Estimated by a model fitted to DFT

| formula | functional | interfacial work of separation [J m-2] |
|---|---|---|
| orthorhombic MgTi2O5(110)/cubic BaTe(100) interface | ML-estimated r2SCAN+rVV10 | 0.82 |